Estimates, from a fitted model

# ML-estimated band gap E_g [electron volts]; ML-estimated low-frequency dielectric constant; ML-estimated electronic permittivity; ML-estimated formation enthalpy [eV/atom]
Nb<sub>3</sub>AlGa<sub>4</sub>Ni<sub>6</sub>O<sub>21</sub>: 2.94 15.0 4.42 -2.18
CeAs<sub>2</sub>N<sub>2</sub>O<sub>8</sub>: 3.37 7.3 2.88 -1.54
Ba<sub>2</sub>Al<sub>2</sub>Hg<sub>2</sub>Ge<sub>2</sub>S<sub>11</sub>: 3.03 12.5 5.3 -1.14
tetragonal SrBiSe<sub>2</sub>Br [I4/mmm, No. 139]: 0.92 38.5 9.3 -1.29
I3N: 1.57 6.6 7.1 0.35
monoclinic LaAg(TeO<sub>4</sub>)<sub>2</sub> [P2/c, No. 13]: 2.93 11.8 3.82 -1.67
Li0.01Tl0.99B2AsF10: 5.97 6.8 2.13 -2.56
rhombohedral PdMnO<sub>2</sub> [R-3m, No. 166]: 1.58 11.6 8.0 -1.43